Formula; Symmetry; System; Method; Remark; Result
In2SnSbTe6; Pmma; -; ML-r²SCAN; -; G 11.8 GPa
Au; Fm-3m; dilute Ag solute; ML-r²SCAN; -; E_sol relative to the pure solute element -0.20 eV
Ca₂ScSbO₆; P2₁/c; nickel substituting for scandium; ML-r2SCAN with HSE06 band edges; further charges may be stable; (0/-) charge transition level above the VBM 1.83 eV
glassy Si₀.₂₃Te₀.₆₂Se₀.₁₅; -; -; ML-r2SCAN+D3; a learned potential made the glass; energy of formation (E_form) -0.03 eV atom⁻¹
2L-LuAgP₂Se₆; -; -; ML-r2SCAN+rVV10; this method failed a lab check; W_sep 0.256 J/m^2
CoAlGe; P4/nmm; (100) surface plane; ML-r²SCAN; -; surface energy per unit area 1.57 J/m^2
Ba₂GaNbO₆; P3̄m1; -; ML-r²SCAN; -; static k value 32.9
2L-YCI; -; -; ML-r2SCAN+rVV10; this method failed a lab check; W_sep 0.238 J/m^2
amorphous As36S34Se30; -; -; ML-r2SCAN+rVV10; a learned potential made the glass; E 14.0 GPa
BaNi₅; P6/mmm; (101̄1) surface plane; ML-r2SCAN+rVV10; -; work function φ 3.24 eV
glassy Mg₀.₁₆Fe₀.₁₂C₀.₆₃H₀.₀₉ (2.709 g/cm3); -; -; ML-r2SCAN+rVV10; a learned potential made the glass; E 277 GPa
InGaP (In content 87.5%)/Al₀.₆₈₇₅Ga₀.₃₁₂₅As₀.₈₁₂₅Sb₀.₁₈₇₅ interface, strained to GaAs (110); -; -; ML-HSE06 + spin-orbit coupling; this method failed a lab check; barrier height for holes going from In₀.₈₇₅Ga₀.₁₂₅P to Al₀.₆₈₇₅Ga₀.₃₁₂₅As₀.₈₁₂₅Sb₀.₁₈₇₅ -0.29 eV